Surrogate-model predictions

We ran ML-HSE06 hybrid DFT on Mo migration by the vacancy mechanism in SiC in F-43m (3C, on C's site, paired with a vacancy of C, charge +1) and found that its migration barrier is 5.68 eV.
We ran ML-estimated HSE06 hybrid DFT on Se on O's site next to a vacancy of Hf in monoclinic HfO2 in P21/c and found that its binding energy of the complex (energy released on pairing) for Fermi level in the middle of the gap is 3.13 eV.
We ran estimated HSE06 hybrid DFT on N on O's site next to interstitial Cu in theta-Al2O3 in C2/m and found that its binding energy of the complex (energy released on pairing) for N$_\text{O}^{+1}$ + Cu$_\text{i}^{+2}$ ⇌ (N$_\text{O}$-Cu$_\text{i}$)$^{+3}$ is -0.41 eV.